Estimates for ideal, clean interfaces

rock-salt ThP (100)/β-BeO<sub>2</sub>H<sub>2</sub> (001) by ML-predicted r2SCAN+rVV10 (remark: this method failed a lab check: work of separation) -> work of separation 0.64 J/m²
Pm-3m LaPd3(111) on P6/mmm TaB2(0001) by ML-predicted r2SCAN+rVV10 -> work of separation 3.71 J/m²
hexagonal VB<sub>2</sub> (10-12)/MAX-phase Zr<sub>2</sub>InN (0001) by ML-predicted r2SCAN+rVV10 -> work of separation 4.41 J/m²
cubic Ni<sub>3</sub>Ge (110)/monoclinic SrBi<sub>2</sub>O<sub>4</sub> (100) by ML-predicted r2SCAN+rVV10 (remark: this method failed a lab check: work of separation) -> work of separation 1.45 J/m²
C40 TaGe<sub>2</sub> (10-10)/orthorhombic RuB<sub>2</sub> (110) by ML-predicted r2SCAN+rVV10 -> work of separation 3.11 J/m²
Pm-3n Cr3Si(111) on R-3m Tl2O(0001) by ML-predicted r2SCAN+rVV10 (remark: this method failed a lab check: work of separation) -> work of separation 1.5 J/m²
Pt (001)/PtSi (210) stack by ML-predicted r2SCAN+rVV10 (remark: this method has passed no lab check, and failed one on pairs that react) -> work of separation 3.67 J/m²
C40 TaGe<sub>2</sub> (10-10)/hexagonal TiSe (10-10) by ML-predicted r2SCAN+rVV10 -> work of separation 1.51 J/m²
trigonal Sb<sub>2</sub>Te (0001)/hexagonal CuS (0001) by ML-predicted r2SCAN+rVV10 -> work of separation 0.75 J/m²
monoclinic Cu<sub>2</sub>GeSe<sub>3</sub> (010)/orthorhombic CaTiO<sub>3</sub> (001) by ML-predicted r2SCAN+rVV10 -> work of separation 0.91 J/m²
Rh (111)/W-terminated WC (0001) stack by ML-predicted r2SCAN+rVV10 (remark: this method has passed no lab check, and failed one on pairs that react) -> work of separation 5.76 J/m²
orthorhombic Ca<sub>2</sub>Ge (001)/rock-salt KF (100) by ML-predicted r2SCAN+rVV10 -> work of separation 0.38 J/m²